Approximate values: calculated results with some random noise added.

The value we adopt for the approximate r2SCAN meta-GGA segregation energy from bulk GaN of Al substituting for Ga or In at the In0.25Ga0.75N/GaN(0001) interface (2D concentration of 2.85×10¹⁴ atoms per cm²) is about -0.1 eV.
Here the segregation energy from bulk Al0.25Ga0.75As for Zn substituting for Al or Ga at the Al0.25Ga0.75As/GaAs(001) interface (2D concentration of 1.56×10¹⁴ atoms per cm²) is given by approximate HSE06 hybrid DFT as -0.07 eV.
Entry for interstitial Li at the Si0.5Ge0.5/Ge(001) interface (2D concentration of 1.55×10¹⁴ atoms per cm²) (remark: the alloy is an ordered stand-in): approximate r2SCAN meta-GGA segregation energy from bulk Si0.5Ge0.5 = 0.11 eV.
For Sb in place of As or P at the interface of In0.5Ga0.5P on GaAs(001) (0.78×10¹⁴ per cm²), the approximate r2SCAN meta-GGA segregation energy from bulk In0.5Ga0.5P is about -0.14 eV.
What does approximate HSE06 hybrid DFT give for the segregation energy from bulk In0.25Ga0.75N of Sc substituting for Ga or In at the In0.25Ga0.75N/GaN(0001) interface (2D concentration of 2.85×10¹⁴ atoms per cm²) (remark: a nearly equal site gives another shift)? -0.01 eV.
Q: What is the approximate r2SCAN meta-GGA segregation energy from bulk Si0.5Ge0.5 for F as an interstitial at the interface of Si0.5Ge0.5 on Si(110) (1.19×10¹⁴ per cm²) (remark: the alloy is an ordered stand-in)? A: about -0.07 eV.
For the E(impurity at interface) − E(impurity in bulk Ge) of bismuth occupying Ge or Si lattice sites at the interface of germanium on (001)-oriented silicon (2D concentration of 1.69×10¹⁴ atoms per cm²), approximate HSE06 hybrid DFT yields about -0.08 eV.
Note on interstitial F at the Si0.75Ge0.25/Si(001) interface (2D concentration of 0.84×10¹⁴ atoms per cm²) (remark: the alloy is an ordered stand-in): segregation energy from bulk Si0.75Ge0.25 with approximate r2SCAN meta-GGA is 0.04 eV.
The short answer is that the approximate r2SCAN meta-GGA segregation energy from bulk AlAs for interfacial As-site Se in the AlAs/GaAs(001) heterostructure (2D concentration of 0.78×10¹⁴ atoms per cm²) is 0.05 eV.
The approximate r2SCAN meta-GGA data give the segregation energy from bulk GaAs for interfacial As-site P in the Al0.25Ga0.75As/GaAs(001) heterostructure (2D concentration of 1.56×10¹⁴ atoms per cm²) as about -0.05 eV.
Method: approximate r2SCAN meta-GGA; property: E(impurity at interface) − E(impurity in bulk Ge); structure: the GaAs/Ge(110) heterojunction with N replacing an interfacial Ge atom (2D concentration of 1.46×10¹⁴ atoms per cm²); value: -0.29 eV.
The value we adopt for the approximate r2SCAN meta-GGA segregation energy from bulk Si0.5Ge0.5 of Al in place of Ge or Si at the interface of Si0.5Ge0.5 on Si(110) (1.19×10¹⁴ per cm²) (remark: the alloy is an ordered stand-in) is about 0.02 eV.
Here the segregation energy from bulk GaAs for Mg substituting for Ga or In at the In0.25Ga0.75As/GaAs(001) interface (2D concentration of 1.56×10¹⁴ atoms per cm²) is given by approximate r2SCAN meta-GGA as -0.29 eV.
